Approximate values: calculated results with some random noise added.

For the binding energy (positive if they attract) (between neutral defects) for a nearest-neighbor Al_Zn–Si_Zn pair in wurtzite zinc oxide, the approximate HSE06 value is -1.24 eV.
System: tin occupying the germanium site at the interface of GaAs grown on (110)-oriented germanium (1.46×10¹⁴ cm⁻²); functional: approximate HSE06; segregation energy (from the interior of Ge): 0.0 eV.
For Mg on B's site next to Si on B's site in h-BN (P63/mmc), the approximate r2SCAN binding energy (positive if they attract) (Mg_B(+1) + Si_B(+1) → Mg_B–Si_B(+2)) is -0.02 eV.
The approximate r2SCAN value of the segregation energy (from the interior of GaAs) for substitutional Se on the As site at the Al0.5Ga0.5As/GaAs(001) interface (1.56×10¹⁴ cm⁻²) is -0.10 eV.
